Surrogate-model predictions for known or invented materials

Task: estimate the ML-r²SCAN+rVV10 result for cubic double perovskite Ba2LuO6Os.
Answer: lattice vibrational free energy at 100 K 51.7 meV per atom

Task: estimate the ML-DFT (r2SCAN) result for CaAsTe3 (space group P21/c).
Answer: r2SCAN Eg w/o SOC 1.01 eV

Q: What does ML-DFT (r2SCAN) give for B2Ni4Ta (space group Cmmm)?
A: The average interband dielectric loss factor ε″ over the 800–2500 nm band is 47.7.

Q: What does ML-r²SCAN+U give for F6FeMgPb (space group P2_1/c)?
A: The ν is 0.333.

Q: What does ML-r²SCAN and HSE06 give for AlBeGd3Te7 (space group P6_3)?
A: The absolute value of the hydrostatic piezoelectric modulus dh is 5.97 pC/N.

Q: What does ML-DFT (r2SCAN) give for PbSc2Sn2 (space group P4/mbm)?
A: The volume-normalised absorption cross-section of a small spherical particle in water over 400–700 nm is 13.2 μm²/μm³.

Task: estimate the ML-DFT (r2SCAN) result for Zr15Ti8InCo2Ge12 (space group P3m1).
Answer: Fermi-level density of states 0.592 per eV per atom

Q: What does ML-DD-RSH-CAM give for a P-site vacancy (V_P) in GeP (germanium phosphide) (space group Cmc2_1) (remark: further charges may be stable)?
A: The donor level (+/0) below Ec is 1.31 eV.

Q: What does ML-DFT (r2SCAN) give for C3Mg2Ti2Zr2 (space group P2/m)?
A: The cohesive energy per atom is 5.90 eV per atom.

Task: estimate the ML-HSE06+SOC result for GaAs/In0.125Al0.75Ga0.125As on Ge(110).
Answer: estimated Eg(In0.125Al0.75Ga0.125As) 1.79 eV

Task: estimate the ML-DFT (r2SCAN) result for CCo2La2Sn2 (space group C2/m).
Answer: elastic stiffness C12 45 GPa

Task: estimate the ML-r²SCAN+U result for Ba3Nb2O9V (space group P-3m1).
Answer: d ln M/d ln V 0.36

Q: What does ML-r²SCAN with HSE06 band edges give for H at an interstitial site (H_i) in AlAs2Ga (space group R3m) (defect formation energy minimized over growth conditions) (remark: further charges may be stable)?
A: The defect formation energy at the valence band maximum (q = -1) is 2.91 eV.

Q: What does ML-DFT (r2SCAN) give for Ca3IrZn (space group Fmmm)?
A: The unscreened intraband plasma energy is 3.82 eV.

Task: estimate the ML-DFT (r2SCAN) result for Mn2Ta2Co (space group I4/mmm).
Answer: reflection dip wavelength λ_dip 540 nm

Task: estimate the ML-DFT (r2SCAN) result for AuCuLa4Zn2 (space group P4/mmm).
Answer: elastic stiffness C33 82 GPa